About these data: all values are estimated by a machine-learned model of the named method and are neither calculated nor measured. Some random noise has been added.

[ML-estimated HSE06 hybrid DFT] The binding energy of the complex (energy cost of separating the pair) for neutral pair from neutral constituents for the vacancy-Y pair (VO–YTi) in antiferrodistortive strontium titanium oxide is 3.09 eV.
With ML-estimated HSE06 hybrid DFT, the pairing energy (neutral defects, positive if bound) for a nearest-neighbor P_As–F_As pair in zinc-blende GaAs (F4̄3m, cubic) is 0.4 eV.
The entry for a defect pair of niobium in an interstitial position and substitutional vanadium in α-Ge records the ML-estimated HSE06 hybrid DFT complex binding energy (energy cost of separating the pair) for neutral pair from neutral constituents as 2.21 eV.
The pair binding energy (neutral pair from neutral constituents, positive means attraction) obtained with ML-estimated HSE06 hybrid DFT for the barium-platinum pair (BaGe–PtGe) in diamond-cubic germanium is 1.12 eV.
Entry for the Sb(0001)/NiSi(111) (MnP type) junction incorporating an amount of B equivalent to 1.43 ML (remark: not checked against measurements): ML-estimated r2SCAN meta-GGA separation energy per unit area (after relaxation, impurity kept on the side that minimizes the energy) = about 0.47 J m⁻².
Note that the ML-estimated HSE06 hybrid DFT binding energy of the complex for neutral defects (energy released on pairing) for Cu on B's site next to interstitial Nb in zinc-blende BN is 4.86 eV.
Checked the ML-estimated HSE06 hybrid DFT association energy (neutral defects, positive means attraction) for H on C's site next to Sb on Si's site in 3C-SiC (F-43m) and got about 2.9 eV.
In ML-estimated r2SCAN+rVV10, the interfacial work of separation associated with the Pt$_{3}$Sn(111)-on-MgF$_{2}$(101) (rutile type) interface carrying a sheet density of 7.9e14 S atoms per cm² (remark: this method failed a lab check: a work of adhesion's change between two substrates) is 0.28 J m⁻².
The ML-estimated HSE06 hybrid DFT data give the binding energy for neutral pair from neutral constituents (positive means attraction) for a P–Zn defect pair (P_C–Zn_i) in diamond (C) as 2.0 eV.
We consider the Tiᵢ–In_{Ge} complex in Ge, for which the ML-estimated HSE06 hybrid DFT pairing energy (energy released on pairing) for neutral pair from neutral constituents is 1.5 eV.
